According to ML-r²SCAN, orthorhombic Ca-In-Sn compound Ca2In3Sn [Fmmm, No. 69] has a states at the Fermi level of 0.343 per eV per atom.

According to ML-r2SCAN+U, a (11-20)-oriented rhombohedral Mn4Sb8OsW3O24 surface [R-3, No. 148] (from the bulk band edges) has an electron affinity of 3.35 eV.